Output of a DFT surrogate for materials that may not exist:

[ML-DFT (r2SCAN)] OsRh3 [P6_3/mmc], (10-10) slab: work function = 5.05 eV
[ML-hybrid DFT (HSE06)] ordered Ga0.75Al0.25Sb [P-43m], iron substitutional on antimony (remark: further charges may be stable): transition level above valence band (0/-1) = 0.07 eV
[ML-DFT (r2SCAN)] As3Se2 [R-3m] (remark: without LO-TO splitting): top optical phonon = 254 cm-1
[ML-DFT (r2SCAN)] C10H10N2 [P2_1], (102) slab: ionization energy = 5.33 eV
[ML-DFT (r2SCAN)] iron-cobalt-zirconium-boron metallic glass (50 at.% Fe, 22 at.% Co, 9 at.% Zr and 19 at.% B) (remark: a learned potential made the glass; the modulus is about 15% above a fully relaxed glass's): Young's modulus = 160 GPa
[ML-DFT (r2SCAN)] Cd2Ga3AgSe4S3 [Pc], neutral cadmium vacancy, μ_Cd at the Cd-rich limit: defect formation energy = 3.06 eV
[ML-r2SCAN+rVV10] TiSi2(010) [Cmcm] on ZrN(100) (remark: this method failed a lab check): work of separation = 2.34 J/m²
[ML-DFT (r2SCAN)] ordered MnTe0.5S0.5 [Pmn2_1]: hole mass = 1.03 m_e
[ML-DFT (r2SCAN)] RuW on amorphous HfO2 with 2 O/nm² between them (remark: a learned potential made the glass): unrelaxed work of separation = 2.75 J/m²
[ML-hybrid DFT (HSE06)] AgCd2AlSe4 [I4/m]: estimated band gap = 1.84 eV
[ML-r2SCAN+rVV10 with HSE06 band edges] Ca2Nb2O7(110) on a SrBi2O4(100) substrate: valence offset (film less substrate) = 0.45 eV
[ML-r2SCANh] Sr(N3)2 (strontium diazide) [Fddd]: static permittivity = 6.24